Q: What does ML-r²SCAN+U give for VBrF6 in No. 132?
A: The energy of the next same-spin conduction band above the lowest conduction band is 0.0 eV.